Values estimated by a neural network for materials that may not exist.

When the (301) surface of TiRu2P3 (P21/m) is calculated with ML-r2SCAN, the work function φ is 4.83 eV.
We ran ML-r2SCAN on Ga12O17(OH) (Cm) and found that its estimated bandgap is 0.09 eV.
We ran ML-r2SCAN on the Y$_{4}$Zn$_{2}$SiGeO$_{12}$(010) surface (Cc, no. 9) and found that its ionisation energy is 6.00 eV.
When Mg$_{2}$ZrSe$_{4}$ (Cmmm, no. 65) is calculated with ML-r2SCAN+rVV10, the effective hole mass is 0.64 m_0.
We ran ML-r2SCAN+D3 on amorphous As–Sb–Se (29 at.% As, 12 at.% Sb and 59 at.% Se) (remark: a learned potential made the glass) and found that its formation energy per atom (ΔE$_{f}$) is -0.06 eV per atom.
We ran ML-r2SCAN on the Sc$_{3}$Pd$_{4}$(11$\bar{2}$0) surface (R$\bar{3}$, no. 148) and found that its surface energy σ is 1.38 J/m2.
When the rhombohedral LaAlO$_{3}$ (10$\bar{1}$4)/monoclinic SrSiO$_{3}$ (11$\bar{1}$) interface is calculated with ML-r2SCAN+rVV10 (remark: this method failed a lab check), the ideal work of separation is 1.22 J/m2.
When I4mm BaSrTi2O6(100) [perovskite (110)] on P42/ncm AuBr(001), fit 2 is calculated with ML-r2SCAN+rVV10 with HSE06 band edges, the hole barrier from BaSrTi$_{2}$O$_{6}$ into AuBr is -1.09 eV.
We ran an ML model of a dielectric-dependent hybrid + spin-orbit coupling on the Ba$_{0.5}$Ca$_{0.5}$Hf$_{0.25}$Sn$_{0.75}$O$_{3}$/LaGaO$_{3}$ heterojunction, strained to LaGaO$_{3}$ (001) (remark: this method failed a lab check) and found that its electron barrier from Ba$_{0.5}$Ca$_{0.5}$Hf$_{0.25}$Sn$_{0.75}$O$_{3}$ into LaGaO$_{3}$ is 0.92 eV.
When the In$_{0.25}$Ga$_{0.75}$As/In$_{0.3125}$Al$_{0.6875}$P heterojunction, strained to GaAs (001) is calculated with ML-HSE06 + spin-orbit coupling (remark: this method failed a lab check), the hole barrier from In$_{0.25}$Ga$_{0.75}$As into In$_{0.3125}$Al$_{0.6875}$P is 0.91 eV.
When the cubic C (111)/tetragonal KN$_{3}$ (100) heterojunction is calculated with ML-r2SCAN+rVV10 with HSE06 band edges, the hole barrier from C into KN$_{3}$ is 0.88 eV.
When PrLiSe2 (P-1) is calculated with ML-r2SCAN (remark: 4f levels left out), the estimated bandgap is 1.88 eV.
We ran ML-r2SCAN+U, with HSE06's ε∞ on Zn$_{2}$V$_{2}$O$_{7}$ (C2/m, no. 12) and found that its static ε$_{r}$ is 22.6.
We ran ML-r2SCAN on Ag in dilute solid solution in body-centered cubic Au and found that its solution energy E$_{sol}$ (elemental solute reference) is -0.18 eV.
When Sr$_{2}$Cu$_{2}$GaBO$_{7}$ (Ima2, no. 46) is calculated with ML-r2SCAN+U, the estimated bandgap is 1.67 eV.
We ran ML-r2SCAN on Tl$_{10}$Cu$_{5}$Ni$_{2}$As$_{3}$O$_{20}$ (P2$_{1}$/c, no. 14) and found that its shear modulus μ is 16.7 GPa.